Surrogate-model predictions

At the ML-predicted HSE06 level, $\mathrm{C_{O}}$–$\mathrm{Lu_{Hf}}$ in HfO$_2$ [No. 29] shows an E$_b$ (($\mathrm{C_{O}}$–$\mathrm{Lu_{Hf}}$)[0] from $\mathrm{C_{O}}$[+] + $\mathrm{Lu_{Hf}}$[−], isolated defects minus complex) of 0.39 eV.
At the ML-HSE06 level, $\mathrm{In_{Ge}}$–$\mathrm{N_{i}}$ in hexagonal GeO$_2$ shows an E$_b$ (Fermi energy at mid-gap, isolated defects minus complex) of 1.27 eV.
At the ML-estimated HSE06 level, $\mathrm{Hf_{Al}}$–$\mathrm{In_{Al}}$ in corundum (Al$_2$O$_3$) shows an E$_b$ (($\mathrm{Hf_{Al}}$–$\mathrm{In_{Al}}$)[−] from $\mathrm{Hf_{Al}}$[−] + $\mathrm{In_{Al}}$[0], isolated defects minus complex) of 1.48 eV.
At the ML-HSE06 level, $\mathrm{I_{C}}$–$\mathrm{Cr_{i}}$ in 4H-CSi shows an E$_b$ (($\mathrm{I_{C}}$–$\mathrm{Cr_{i}}$)[5+] from $\mathrm{I_{C}}$[3+] + $\mathrm{Cr_{i}}$[2+], isolated defects minus complex) of -2.04 eV.
According to ML-estimated HSE06, $\mathrm{B_{Al}}$–$\mathrm{Cl_{i}}$ in wurtzite AlN [No. 186] has an E$_b$ (($\mathrm{B_{Al}}$–$\mathrm{Cl_{i}}$)[0] from $\mathrm{B_{Al}}$[0] + $\mathrm{Cl_{i}}$[0], isolated defects minus complex) of 1.39 eV.
At the ML-estimated HSE06 level, Al on Ga's site next to interstitial C in β-Ga2O3 [C2/m] shows an E$_b$ (($\mathrm{Al_{Ga}}$–$\mathrm{C_{i}}$)[2+] from $\mathrm{Al_{Ga}}$[0] + $\mathrm{C_{i}}$[2+], isolated defects minus complex) of 0.07 eV.